Estimates for ideal, clean interfaces

Cmcm NiB(110) on I-4 Zr3Te(100) by surrogate r2SCAN+rVV10 → interface separation energy 3.8 J/m^2
P6/mmm HfB₂(0001) with a Fm3̄m ScSb(100) overlayer by surrogate r2SCAN+rVV10 → interface separation energy 2.9 J/m^2
Pm-3m Cu3Au(110) on Pm-3m PrMg(100) by surrogate r2SCAN+rVV10 → interface separation energy 2.7 J/m^2
Pm3̄m Cu₃Au(111) with a Pm3̄m MgAu(111) overlayer by surrogate r2SCAN+rVV10 → interface separation energy 2.3 J/m^2
P3̄m1 Co₂AlSi₂(0001) with an I4/mmm Gd₂BiO₂(101) overlayer by surrogate r2SCAN+rVV10 → interface separation energy 1.4 J/m^2
Fm3̄m Li₂O(111) with a Fd3̄m HfW₂(111) overlayer by surrogate r2SCAN+rVV10 (remark: this method failed a lab check: work of separation) → interface separation energy 1.8 J/m^2
CuPd(110) coating on N-terminated MoN(112̄0) by surrogate r2SCAN+rVV10 (remark: this method has passed no lab check, and failed one on pairs that react) → work of interfacial separation per unit area 2 J/m^2
I4/mmm NbGa₃(112) with an Im3̄m Ta(110) overlayer by surrogate r2SCAN+rVV10 → interface separation energy 4 J/m^2
Fddd RuGa₂(010) with a P6₃/mmc La(0001) overlayer by surrogate r2SCAN+rVV10 (remark: this method failed a lab check: work of separation) → interface separation energy 3 J/m^2
V(110) coating on VSi₂(0001) by surrogate r2SCAN+rVV10 (remark: this method has passed no lab check, and failed one on pairs that react) → work of interfacial separation per unit area 5.1 J/m^2
Pmn2₁ AgCd₂GaS₄(110) with a P4₁32 Mo₃Al₂C(100) overlayer by surrogate r2SCAN+rVV10 (remark: this method failed a lab check: work of separation) → interface separation energy 1.7 J/m^2
P4/nmm LaOCl(001) with a F4̄3m NiMnSb(100) overlayer by surrogate r2SCAN+rVV10 (remark: this method failed a lab check: work of separation) → interface separation energy 0.8 J/m^2
Pm3̄m SrHg(111) with a Pm3̄m HoRh(110) overlayer by surrogate r2SCAN+rVV10 → interface separation energy 1.8 J/m^2
Fm3̄m Ir₂P(111) with a Fd3̄m LaRh₂(111) overlayer by surrogate r2SCAN+rVV10 → interface separation energy 3 J/m^2
I4̄2d CuAlTe₂(110) with a P6₃/mmc Cd(101̄1) overlayer by surrogate r2SCAN+rVV10 (remark: this method failed a lab check: work of separation) → interface separation energy 0.9 J/m^2
P2₁2₁2 Pd₇Se₄(010) with a Cmcm SrSn(010) overlayer by surrogate r2SCAN+rVV10 → interface separation energy 1.9 J/m^2
P2₁2₁2₁ BeO₂H₂(001) with a Pmn2₁ Te₂SO₇(010) overlayer by surrogate r2SCAN+rVV10 → interface separation energy 0.4 J/m^2
Pmmm KAuO₂(010) with a P6/mmm VB₂(101̄2) overlayer by surrogate r2SCAN+rVV10 (remark: this method failed a lab check: work of separation) → interface separation energy 2.2 J/m^2
Ir(001) coating on Ta₂Si(112) by surrogate r2SCAN+rVV10 (remark: this method has passed no lab check, and failed one on pairs that react) → work of interfacial separation per unit area 5.6 J/m^2
Fm3̄m KCl(110) with a Pm3̄m NdZn(110) overlayer by surrogate r2SCAN+rVV10 (remark: this method failed a lab check: work of separation) → interface separation energy 0.5 J/m^2
I41md NbP(001) on Fm-3m GeTe(110) by surrogate r2SCAN+rVV10 (remark: this method failed a lab check: work of separation) → interface separation energy 2.7 J/m^2
Al₃Sc(111) coating on PtCoO₂(112̄0) by surrogate r2SCAN+rVV10 (remark: this method has passed no lab check, and failed one on pairs that react) → work of interfacial separation per unit area 3.5 J/m^2
Fm3̄m Pb(100) with a Fm3̄m Cu(111) overlayer by surrogate r2SCAN+rVV10 → interface separation energy 1.8 J/m^2
I4₁/a SrZnF₄(112) with a Fd3̄m Ge(111) overlayer by surrogate r2SCAN+rVV10 → interface separation energy 0.9 J/m^2